Calculated results with some random noise added

With approximate DFT (r2SCAN), we obtain for migration of the Si_Ga–V_Ga pair in gallium(III) antimonide (GaSb) (charge state -2) a migration barrier for 3D percolation of 1.83 eV. Calculations on B on C's site next to P on Si's site in 4H-SiC in P63mc with approximate hybrid DFT (HSE06) yield an E_bind for neutral pair from neutral constituents (energy cost of separating the pair) of 4.17 eV. Calculations on a Se-for-As substitution next to a Sn-for-Ga substitution in gallium monoarsenide (GaAs) with approximate hybrid DFT (HSE06) yield an E_bind for (Se_As-Sn_Ga)[0] formed from Se_As[+1] + Sn_Ga[+1] + 2 e⁻ (energy cost of separating the pair) of -0.04 eV. With approximate hybrid DFT (HSE06), we obtain for a Ga-for-Al substitution next to a vacancy on the O sublattice in alpha-aluminum(III) oxide in R3̄c, no. 167 an E_bind for (Ga_Al-V_O)[+2] formed from Ga_Al[0] + V_O[+2] (energy cost of separating the pair) of 0.17 eV. Calculations on a Ge-for-Al substitution next to an Y-for-Al substitution in aluminium nitride (AlN) with approximate hybrid DFT (HSE06) (remark: the host may rearrange around Ge_Al–Y_Al(-1)) yield a transition level ε(+1/-1) measured from the VBM of 4.3 eV. With approximate hybrid DFT (HSE06), we obtain for a C-for-O substitution next to a Ti-for-Ga substitution in beta-gallium sesquioxide in C2/m, no. 12 a transition level ε(+1/-1) measured from the VBM of 2.99 eV. Calculations on a H interstitial next to a H interstitial in h-boron nitride in P6₃/mmc, no. 194 with approximate hybrid DFT (HSE06) yield an E_bind for neutral pair from neutral constituents (energy cost of separating the pair) of 4.23 eV. With approximate hybrid DFT (HSE06), we obtain for a Ti-for-Hf substitution next to a vacancy on the Si sublattice in hafnium(IV) silicate (HfSiO₄) in I4₁/amd, no. 141 (remark: Ti_Hf–v_Si(-4) may not be converged; Ti_Hf–v_Si can rearrange into a lower defect; v_Si(-4) may not be converged; v_Si can rearrange into a lower defect) an E_bind for (Ti_Hf-V_Si)[-4] formed from Ti_Hf[0] + V_Si[-4] (energy cost of separating the pair) of 1.27 eV. Calculations on a substitutional Bi dopant next to a Cl interstitial in elemental silicon (Si) with approximate hybrid DFT (HSE06) yield an E_bind for neutral pair from neutral constituents (energy cost of separating the pair) of 0.68 eV. With approximate hybrid DFT (HSE06), we obtain for Al on Zr's site next to Mg on Hf's site in HfZrO4 in Pc (an ordered alloy) (remark: the host may rearrange around Al_Zr–Mg_Hf(0); Al_Zr–Mg_Hf can rearrange into a lower defect; the host may rearrange around Mg_Hf(0)) an E_bind for neutral pair from neutral constituents (energy cost of separating the pair) of 1.69 eV. With approximate DFT (r2SCAN), we obtain for migration of the Cr_Ir–V_Ir pair in iridium (Ir) a migration barrier for 3D percolation of 2.16 eV. Calculations on a vacancy of Zr next to interstitial H in ZrSiO4 in I41/amd with approximate hybrid DFT (HSE06) (remark: the host may rearrange around v_Zr–H_i(+2); a lower state of v_Zr–H_i(+2) may be missing; the host may rearrange around v_Zr–H_i(+1)) yield a transition level ε(+2/+1) measured from the VBM of 0.23 eV. With approximate hybrid DFT (HSE06), we obtain for a Si-for-La substitution next to a Sr-for-La substitution in hexagonal lanthanum sesquioxide (remark: the host may rearrange around Si_La–Sr_La(+2)) a transition level ε(+2/+1) measured from the VBM of 1.08 eV. Calculations on migration of the In_Ca–V_Ca pair in fluorite-type calcium difluoride (charge state -1) with approximate DFT (r2SCAN) yield a migration barrier for 3D percolation of 2.28 eV. With approximate hybrid DFT (HSE06), we obtain for a Sc-for-Hf substitution next to a Ti-for-Hf substitution in monoclinic hafnium(IV) oxide a transition level ε(0/-1) measured from the VBM of 0.62 eV. Calculations on Cu interstitial migration in orthorhombic disilicon dinitride oxide (charge state 0, unpaired electrons: 1) with approximate DFT (r2SCAN) yield an energy barrier for migration along [0 0 1] of 0.82 eV. With approximate DFT (r2SCAN), we obtain for W migration by the interstitial mechanism in GeO2 in P42/mnm (rutile, charge +3, unpaired electrons: 1) an energy barrier for migration along [0 0 1] of 2.32 eV. Calculations on Hf on Al's site next to a vacancy of Al in rhombohedral LaAlO3 in R-3c with approximate hybrid DFT (HSE06) (remark: the host may rearrange around Hf_Al–v_Al(+2); the host may rearrange around v_Al(+1)) yield an E_bind for (Hf_Al-V_Al)[+2] formed from Hf_Al[+1] + V_Al[+1] (energy cost of separating the pair) of -0.3 eV. With approximate hybrid DFT (HSE06), we obtain for Cd on Ga's site next to P on N's site in wurtzite GaN in P63mc (remark: Cd_Ga–P_N(+5) can rearrange into a lower defect; Cd_Ga–P_N(+5) may not be converged; Cd_Ga–P_N can rearrange into a lower defect) an E_bind for (Cd_Ga-P_N)[+5] formed from Cd_Ga[+1] + P_N[+1] + 3 h⁺ (energy cost of separating the pair) of 3.22 eV. With approximate DFT (r2SCAN), we obtain for Na interstitial migration in zinc-blende ZnS (charge state +1) a migration barrier for 3D percolation of 1.22 eV. Calculations on Si on Sc's site next to a vacancy of O in cubic Sc2O3 in Ia-3 with approximate hybrid DFT (HSE06) yield an E_bind for neutral pair from neutral constituents (energy cost of separating the pair) of 0.95 eV. Calculations on a substitutional Al dopant next to a substitutional O dopant in carbon (C) in Fd3̄m, no. 227 with approximate hybrid DFT (HSE06) yield a transition level ε(-1/-2) measured from the VBM of 5.02 eV. Calculations on an Ag-for-Zn substitution next to a vacancy on the Zn sublattice in zinc monoxide (ZnO) with approximate hybrid DFT (HSE06) yield a transition level ε(+1/0) measured from the VBM of 0.1 eV. Calculations on Al on Zr's site next to interstitial F in monoclinic ZrO2 in P21/c with approximate hybrid DFT (HSE06) (remark: Al_Zr–F_i can rearrange into a lower defect; F_i can rearrange into a lower defect) yield an E_bind for (Al_Zr-Fᵢ)[-2] formed from Al_Zr[-1] + Fᵢ[-1] (energy cost of separating the pair) of 0.09 eV. Calculations on vacancy-mediated vanadium diffusion on the Ni sublattice in orthorhombic nickel monosilicide with approximate DFT (r2SCAN) (remark: The search reached its limit of time before it had tried every likely hop, so a lower path is likelier than usual) yield an energy barrier for migration along [0 1 0] of 1.84 eV. Calculations on a Ga-for-Ti substitution next to a Nb-for-Ti substitution in rutile titanium(IV) oxide with approximate hybrid DFT (HSE06) (remark: sensitive to the host's soft mode) yield an E_bind for (Ga_Ti-Nb_Ti)[-1] formed from Ga_Ti[-1] + Nb_Ti[0] (energy cost of separating the pair) of -0.46 eV. With approximate DFT (r2SCAN), we obtain for Pt migration by the vacancy mechanism in Cu in Fm-3m (fcc, on Cu's site, paired with a vacancy of Cu) a migration barrier for 3D percolation of 1.7 eV. Calculations on a substitutional In dopant next to a substitutional S dopant in germanium (Ge) with approximate hybrid DFT (HSE06) yield an E_bind for neutral pair from neutral constituents (energy cost of separating the pair) of 1.51 eV. Calculations on Cu migration by the interstitial mechanism in WSe2 in P63/mmc (bulk 2H, charge +1) with approximate DFT (r2SCAN) yield a 2D migration barrier in the (0 0 1) plane of 0.53 eV. Calculations on a N-for-S substitution next to a Re-for-Mo substitution in 2H-moly disulfide with approximate hybrid DFT (HSE06) (remark: the donor level of Re_Mo is probably too deep) yield an E_bind for neutral pair from neutral constituents (energy cost of separating the pair) of 1.02 eV. With approximate hybrid DFT (HSE06), we obtain for B interstitial migration in gallium monophosphide (GaP) (charge state +1) a migration barrier for 3D percolation of 0.89 eV. With approximate hybrid DFT (HSE06), we obtain for Ti interstitial migration in ordered crystalline indium gallium zinc oxide (charge state +4) (remark: In r2SCAN a form with the displaced host atom further from the guest, or the host further rearranged, lies up to 0.9 eV below the lowest compact form) an energy barrier for migration along [0 1 0] of 1.53 eV.